Estimated by a model fitted to DFT

| Formula | Functional | Remark | Work of separation W_sep [J m⁻²] |
|---|---|---|---|
| C15 YRh₂(111) deposited on monoclinic TaSb₂(101̄) | ML-estimated r²SCAN+rVV10 | - | 2.65 |
| orthorhombic Cr₃C₂(100) deposited on bcc W(100) | ML-estimated r²SCAN+rVV10 | - | 5.41 |
| Cu₃Au(111) on a S-terminated Ti₂SC(0001) substrate | ML-estimated r²SCAN+rVV10 | this method has passed no lab check, and failed one on pairs that react | 1.51 |
| Cmmm BiTi8O7(010) on Pnma GaO2H(100) | ML-estimated r²SCAN+rVV10 | this method failed a lab check: work of separation | 0.86 |
| L12 Ni₃Si(111) deposited on cubic GaSb(111)A | ML-estimated r²SCAN+rVV10 | this method failed a lab check: work of separation | 1.95 |
| orthorhombic Co₂Si(100) deposited on hcp Tl(101̄1) | ML-estimated r²SCAN+rVV10 | - | 2.21 |
| Fm-3m TaN(100) on Pm-3m TiRe(111) | ML-estimated r²SCAN+rVV10 | - | 4.4 |
| monoclinic TiO(201) deposited on cubic GeTe(110) | ML-estimated r²SCAN+rVV10 | this method failed a lab check: work of separation | 1.7 |
| zinc-blende AlSb(110) deposited on rhombohedral Ba₂BiSbO₆(101̄4) | ML-estimated r²SCAN+rVV10 | - | 1.14 |
| I41md NbAs(101) on Pnma NiSi(001) | ML-estimated r²SCAN+rVV10 | - | 3.05 |
| orthorhombic Pd₃S(111) deposited on hexagonal Ti₂AlC(0001) | ML-estimated r²SCAN+rVV10 | - | 4.43 |
| F-43m ZnS(111)A on F-43m GaP(111)B | ML-estimated r²SCAN+rVV10 | - | 2.24 |
| Fm-3m TbTe(100) on Pnnm RuAs2(101) | ML-estimated r²SCAN+rVV10 | this method failed a lab check: work of separation | 1.78 |
| fcc Ag(111) deposited on tetragonal TiGa₃(112) | ML-estimated r²SCAN+rVV10 | - | 1.99 |
| hexagonal NbSi₂(0001) deposited on β-BeO₂H₂(101) | ML-estimated r²SCAN+rVV10 | this method failed a lab check: work of separation | 0.84 |
| TiSi₂(010) (Fddd) deposited on orthorhombic Ca₂SnO₄(010) | ML-estimated r²SCAN+rVV10 | this method failed a lab check: work of separation | 2.24 |
| P21/c MoO2(100) on P-3m1 Ba5Ta4O15(0001) | ML-estimated r²SCAN+rVV10 | this method failed a lab check: work of separation | 0.63 |
| C2/m Nb6C5(021) on P63/mmc Ru(0001) | ML-estimated r²SCAN+rVV10 | - | 3.94 |
| hcp Os(101̄0) deposited on antifluorite K₂S(111) | ML-estimated r²SCAN+rVV10 | this method failed a lab check: work of separation | 0.94 |
| Fm-3m Rh2P(110) on P-4m2 CdZnTe2(100) [zincblende (110)] | ML-estimated r²SCAN+rVV10 | this method failed a lab check: work of separation | 1.31 |
| cubic TiC(100) deposited on orthorhombic CaAg(010) | ML-estimated r²SCAN+rVV10 | - | 1.61 |
| P42/mnm IrO2(100) on P-43m Cu3NbS4(110) | ML-estimated r²SCAN+rVV10 | this method failed a lab check: work of separation | 1.66 |
| tetragonal CdSnAs₂(100) deposited on orthorhombic BaCeO₃(010) | ML-estimated r²SCAN+rVV10 | - | 0.61 |
| orthorhombic BiVO₄(010) deposited on α-Li₃N(101̄0) | ML-estimated r²SCAN+rVV10 | - | 0.9 |